{"compound": "CsY(RuO3)Cl2", "space_group": "P21/c", "method": "ML-r2SCAN + spin-orbit coupling", "spin splitting of the conduction band [meV]": 0}
{"compound": "Tl3CeCl7", "space_group": "Cm", "method": "ML-r2SCAN + spin-orbit coupling", "spin splitting of the conduction band [meV]": 10}
{"compound": "BaMgCdCl6", "space_group": "P-31c", "method": "ML-r2SCAN + spin-orbit coupling", "spin splitting of the conduction band [meV]": 0}
{"compound": "TlBaPO4", "space_group": "P21/m", "method": "ML-r2SCAN + spin-orbit coupling", "spin splitting of the conduction band [meV]": 0}
{"compound": "FrAu3S2", "space_group": "P-3m1", "method": "ML-r2SCAN + spin-orbit coupling", "spin splitting of the conduction band [meV]": 0}
{"compound": "Pb14H12Cl3As5Tc", "space_group": "C2/c", "method": "ML-r2SCAN + spin-orbit coupling", "spin splitting of the conduction band [meV]": 0}
{"compound": "C8Ag6HgCl2N4", "space_group": "Cmcm", "method": "ML-r2SCAN + spin-orbit coupling", "spin splitting of the conduction band [meV]": 0}
{"compound": "Pb2ClBrF2", "space_group": "P4mm", "method": "ML-r2SCAN + spin-orbit coupling", "spin splitting of the conduction band [meV]": 3}
{"compound": "Cr2InAlCl4", "space_group": "Cm", "method": "ML-r2SCAN + spin-orbit coupling", "spin splitting of the conduction band [meV]": 8}
{"compound": "K2AuPO4", "space_group": "P21/m", "method": "ML-r2SCAN + spin-orbit coupling", "spin splitting of the conduction band [meV]": 0}
{"compound": "H4PbO4", "space_group": "Cmcm", "method": "ML-r2SCAN + spin-orbit coupling", "spin splitting of the conduction band [meV]": 0}
{"compound": "Rb2LiBiCl6", "space_group": "Fm-3m", "method": "ML-r2SCAN + spin-orbit coupling", "spin splitting of the conduction band [meV]": 0}
{"compound": "Li2Zn(VO4)(OH)", "space_group": "P21/c", "method": "ML-r2SCAN + spin-orbit coupling", "spin splitting of the conduction band [meV]": 0}
{"compound": "CaMgTaInSe6", "space_group": "P21/c", "method": "ML-r2SCAN + spin-orbit coupling", "spin splitting of the conduction band [meV]": 0}
{"compound": "Ba2La6ZnSb3AsN4", "space_group": "P1", "method": "ML-r2SCAN + spin-orbit coupling", "spin splitting of the conduction band [meV]": 0}
{"compound": "C19H12IN3O", "space_group": "P-1", "method": "ML-r2SCAN + spin-orbit coupling", "spin splitting of the conduction band [meV]": 0}
{"compound": "Cs2RbAsTe3", "space_group": "C2/c", "method": "ML-r2SCAN + spin-orbit coupling", "spin splitting of the conduction band [meV]": 0}
{"compound": "KThReN4", "space_group": "P21/m", "method": "ML-r2SCAN + spin-orbit coupling", "spin splitting of the conduction band [meV]": 0}
{"compound": "SrMg2P2", "space_group": "P-3m1", "method": "ML-r2SCAN + spin-orbit coupling", "spin splitting of the conduction band [meV]": 0}
{"compound": "Sr2CdAsP", "space_group": "P4/m", "method": "ML-r2SCAN + spin-orbit coupling", "spin splitting of the conduction band [meV]": 0}
{"compound": "GaH18C24N3", "space_group": "Pc", "method": "ML-r2SCAN + spin-orbit coupling", "spin splitting of the conduction band [meV]": 0}
{"compound": "cesium sodium yttrium fluoride (Cs2NaYF6)", "space_group": "P-1", "method": "ML-r2SCAN + spin-orbit coupling", "spin splitting of the conduction band [meV]": 0}
{"compound": "K4NCl", "space_group": "R-3m", "method": "ML-r2SCAN + spin-orbit coupling", "spin splitting of the conduction band [meV]": 0}
{"compound": "Sr2AgSbO6", "space_group": "I4/m", "method": "ML-r2SCAN + spin-orbit coupling", "spin splitting of the conduction band [meV]": 0}